ML estimates for materials that may not exist (not calculations):

compound  symmetry  case  theory  heat-capacity-weighted anharmonic phonon linewidth as a percentage of frequency
triclinic Mg(VO$_{3}$)F  P$\bar{1}$, triclinic  T = 300 K  ML-r²SCAN  2.88